Crystal	Space group	System	Functional	Remark	Result
CuRh gate on a-SiO2	-	-	ML-r2SCAN	a learned potential made the glass; this method failed a lab check	EWF 4.33 eV
Mo2MnN3	I-4m2	(1110) surface	ML-r2SCAN	-	ΔE_OH* (r2SCAN) -1.46 eV
strontium lanthanum zinc oxide SrLa2ZnO5	I4/mcm	(102)-oriented surface	ML-r2SCAN+rVV10	-	surface energy γ 1.22 J/m^2
Mo1 O8 P1 Ti1 V1	P21	-	ML-r2SCAN+U	-	shear modulus G 81 GPa
RuAsP	P21/c	(110) surface	ML-r2SCAN	-	surface energy γ 1.63 J/m^2
Ba4 Br1 H1 N2 (01-18) surface	R-3m	from the bulk band edges	ML-HSE06	-	VBM depth below vacuum 2.86 eV
B4 Ca1 F2 O6	P1	-	ML-HSE06	-	ion-clamped dielectric constant 2.23
cadmium sulfide CdS	R3m	(11-20)-oriented surface, from the bulk band edges	ML-r2SCAN+rVV10	-	VBM depth below vacuum 6.32 eV
S1 Se1 W1	P-6m2	point defect Se_W	ML-HSE06	further charges may be stable	acceptor ionization energy (0/1-) 1.01 eV
Sn(100)/1L MoTe2 junction	-	-	ML-r2SCAN+rVV10	-	unrelaxed interfacial cleavage energy 0.42 J/m^2
B1 KF(100)/hexagonal WC(10-10)	-	-	ML-r2SCAN+rVV10	this method failed a lab check	work per unit area to separate the interface into two free surfaces 0.30 J/m^2
europium yttrium sulfide EuYS3	Pm-3m	-	ML-r2SCAN	-	plasma frequency 1.55 eV
MoSi2(110)/1L SnO junction	-	-	ML-r2SCAN+rVV10 with HSE06 band edges	this method failed a lab check	Schottky barrier Φ_n 1.62 eV
ordered In0.1875Ga0.8125	Pmm2	-	ML-r2SCAN	-	shear modulus G 11.2 GPa
YbGa2N2	P63/mmc	(10-10) surface	ML-r2SCAN	-	surface energy γ 1.17 J/m^2
Ge4 Nd2 O11	P-1	point defect O_i	ML-HSE06	further charges may be stable; 4f levels left out	acceptor ionization energy (0/1-) 2.54 eV